Machine-learning estimates, not calculations

With estimated HSE06, we obtain for substitutional Cu on the Hf site directly beside a single Y atom replacing Hf in polar orthorhombic HfO2 (remark: shallow levels aren't counted) a -3/-4 charge-state transition energy above the VBM of 3.1 eV.

With surrogate HSE06, we obtain for P substituting for Si with interstitial C as its nearest neighbour in diamond cubic Si a pair binding energy at total charge +1 of 0.42 eV.

Calculations on interstitial Mo atoms [+1] in InGaAs2 (P-4m2) (ordered zinc-blende) with ML-r2SCAN yield an activation energy for migration of 0.76 eV.

With ML-estimated HSE06, we obtain for an empty Zn lattice site adjacent to substitutional F on the Te site in zinc-blende ZnTe a binding energy (positive if they attract) (between neutral defects) of 2.53 eV.